Learned estimates of DFT results for known or invented materials (not simulated directly)

Calculations on a neutral vacancy on the Ge sublattice in iron aluminum germanide (Fe3AlGe) (R-3m, rhombohedral) (in the germanium-rich limit) with ML-r²SCAN yield a defect formation energy of 1.99 eV.
With ML-r²SCAN, we obtain for a neutral vacancy on the Ir sublattice in BaIrSn3 intermetallic (I4mm, tetragonal) (in the iridium-rich limit) a defect formation energy of 1.75 eV.
With ML-r²SCAN, we obtain for a neutral vacancy on the N sublattice in BN2Zr3 (Immm, orthorhombic) (in the nitrogen-rich limit) a defect formation energy of 3.81 eV.
With ML-r²SCAN, we obtain for a neutral vacancy on the Mg sublattice in Mg3IrCu2In3 intermetallic (P4/mbm, tetragonal) (in the magnesium-rich limit) a defect formation energy of 1.14 eV.
Calculations on a neutral vacancy on the Hf sublattice in barium hafnium sulfide (Ba2HfS4) (P21/m, monoclinic) (in the hafnium-rich limit) with ML-r2SCAN+rVV10 yield a defect formation energy of 7.11 eV.
With ML-r²SCAN, we obtain for a neutral vacancy on the Mn sublattice in scandium manganese germanide (ScMnGe) (Pnma, orthorhombic) (in the manganese-rich limit) a defect formation energy of 1.15 eV.
With ML-r²SCAN, we obtain for a neutral Pd vacancy in Mg2Pd2Zn3 (C2/m) (Pd-rich) a defect formation energy of 1.82 eV.
Calculations on a neutral vacancy on the O sublattice in lanthanum bismuth oxide (La6BiO12) (R-3, rhombohedral) (in the oxygen-rich limit) with ML-r²SCAN yield a defect formation energy of -0.19 eV.
With ML-r2SCAN+rVV10, we obtain for a neutral vacancy on the Ba sublattice in C6H8BaO10S2 (P-1, triclinic) (in the barium-rich limit) a defect formation energy of 10.13 eV.
With ML-r2SCAN+rVV10, we obtain for a neutral vacancy on the Bi sublattice in Ba8Bi2Sn6SrYb3 (R3m, rhombohedral) (in the bismuth-rich limit) a defect formation energy of 3.19 eV.
Calculations on a neutral vacancy on the O sublattice in KO12P3Sn2 (R-3, rhombohedral) (in the oxygen-rich limit) with ML-r²SCAN yield a defect formation energy of 4.58 eV.
With ML-r²SCAN, we obtain for a neutral vacancy on the Ni sublattice in nickel rhodite (Imma, orthorhombic) (in the nickel-rich limit) a defect formation energy of 2.28 eV.
Calculations on a neutral Se vacancy in Rb2TeSe3 (C2/c) (Se-rich) with ML-r²SCAN yield a defect formation energy of 0.86 eV.
Calculations on a neutral vacancy on the Ni sublattice in nickel zinc phosphide (NiZnP) (Cc, monoclinic) (in the nickel-rich limit) with ML-r²SCAN yield a defect formation energy of 1.04 eV.
Calculations on a neutral vacancy on the Ge sublattice in CaCo2GeP (P-3m1, trigonal) (in the germanium-rich limit) with ML-r²SCAN yield a defect formation energy of 2.66 eV.
Calculations on a neutral Se vacancy in Ge2SeS (P21/m) (Se-rich) with ML-r2SCAN+rVV10 yield a defect formation energy of 2.36 eV.